Co$_3$B (tricobalt boride) (R$\bar{3}$c, no. 167), (01$\bar{1}$2) surface plane
functional: ML-r2SCAN
work function: 4.73 eV

V$_{10}$Ge$_6$B (P$\bar{3}$1m, no. 162), (0001) surface plane
functional: ML-r2SCAN
work function: 3.80 eV

BaCdAu2Zn2 (P-3m1), (10-10) surface
functional: ML-r2SCAN
work function: 3.60 eV

Hf5S2 (C2/c), (110) surface
functional: ML-r2SCAN+rVV10
work function: 3.51 eV

Al$_8$Cu$_8$Pd$_4$Rh$_2$Au$_3$ (P31m, no. 157), (0001) surface plane
functional: ML-r2SCAN
work function: 4.80 eV

InTi$_3$N$_5$ (P4/nmm, no. 129), (001) surface plane
functional: ML-r2SCAN
work function: 4.37 eV

Lu$_3$Zn$_2$Ga$_9$ (Immm, no. 71), (100) surface plane
functional: ML-PBEsol
work function: 4.29 eV

FeRh (P4/mmm), (110) surface
functional: ML-r2SCAN
work function: 4.66 eV

TiMn$_2$FePd$_{12}$Au$_3$ (I4/mmm, no. 139), (114) surface plane
functional: ML-r2SCAN
work function: 4.85 eV

LaZr2Cu (P4mm), (100) surface
functional: ML-r2SCAN
work function: 3.19 eV

LiNb$_2$B$_6$ (P6/mmm, no. 191), (10$\bar{1}$1) surface plane
functional: ML-r2SCAN
work function: 4.20 eV

Sb$_7$Se (C2/m, no. 12), (31$\bar{1}$) surface plane
functional: ML-r2SCAN+rVV10
work function: 4.37 eV

Ac$_3$Ho$_9$FeCo$_6$ (Cm, no. 8), (110) surface plane
functional: ML-r2SCAN+rVV10
work function: 2.83 eV

Gd$_5$Pd$_3$ (P6$_3$/mcm, no. 193), (11$\bar{2}$2) surface plane
functional: ML-r2SCAN+rVV10
work function: 3.23 eV

Ta$_3$CrNi$_7$Rh$_2$ (C2/m, no. 12), (001) surface plane
functional: ML-r2SCAN
work function: 4.68 eV

Pd$_8$AgBi$_2$ (C2/m, no. 12), (131) surface plane
functional: ML-r2SCAN
work function: 4.65 eV